The following values are all machine-learning estimates of the named functional's results, rather than calculations or measurements. Some random noise has been added.

Surrogate r2SCAN segregation energy per dopant atom for the amorphous ZrO1.71N0.19/SiGe3(001) interface with Se at a site normally held by Si (remark: an idealized interface; a learned potential made the glass): -2.1 eV.
The short answer is that the surrogate r2SCAN interface segregation energy (referenced to the dopant inside the semiconductor, negative if the best interface site attracts it) for Zn at a site normally held by Si in the interfacial region of PdIn (CsCl type)/SiGe(001) (remark: an idealized interface) is -1.41 eV.
Property: segregation energy (final minus initial energy as the dopant leaves the semiconductor interior for the best interface site); system: the Al-on-Si substitution located at the SiGe(110)/Sc3Si5 (AlB2 type with ordered vacancies) boundary (remark: an idealized interface); surrogate r2SCAN value: -0.83 eV.
The surrogate r2SCAN prediction for the interface segregation energy (referenced to the dopant inside the semiconductor, negative if the best interface site attracts it) of substitutional Sb on the Si site at the junction of BeAu and Si(111) (remark: an idealized interface) is about -0.63 eV.
For the segregation energy (minimum dopant energy over interface sites minus its energy within the semiconductor) of an interstitial O atom at the Si(110) face beneath a layer of CaSi (remark: an idealized interface), surrogate r2SCAN yields about -1.8 eV.
What does surrogate r2SCAN give for the energy of segregation (dopant at the optimal interface site minus dopant in the semiconductor) of Zn substituting for Si at the interface of Si(001) with an overlayer of TiRu (remark: an idealized interface)? about -2.1 eV.
